Estimated by a model fitted to DFT

| crystal | theory | remark | result |
|---|---|---|---|
| RuB₂(110) (Pmmn)/AgAlSe₂(110) (I-42d) junction | ML-r2SCAN+rVV10 | this method failed a lab check: work of separation | work of interfacial separation 1.37 J m-2 |
| Cu3Au(111) on SiO2(101) (α-cristobalite structure) | ML-r2SCAN+rVV10 | this method failed a lab check: a work of adhesion's change between two substrates | work of separation (WoS) 0.3 J m-2 |
| Bi₂SiO₅(110) (Cmc2₁)/GeF₂(100) (P2₁2₁2₁) junction | ML-r2SCAN+rVV10 | - | work of interfacial separation 0.96 J m-2 |
| Pnnm PtGe2(110) on Im-3m V(100) | ML-r2SCAN+rVV10 | - | work of interfacial separation 3.58 J m-2 |